{"compound": "amorphous 60Al2O3·40Nb2O5", "method": "ML-r²SCAN+rVV10", "remark": "a learned potential made the glass", "formation energy [eV/atom]": -3.0}
{"compound": "Ca10K6P2Sb6Zn", "space_group": "P-1", "method": "ML-HSE06 hybrid DFT", "estimated band gap [eV]": 1.6}
{"compound": "Cu2Lu2O4S2Zr", "space_group": "I4/mmm", "method": "ML-r2SCAN meta-GGA", "estimated band gap [eV]": 1.8}
{"compound": "C12H19Ga", "space_group": "P-1", "method": "ML-r²SCAN+rVV10", "energy of formation [eV/atom]": -0.1}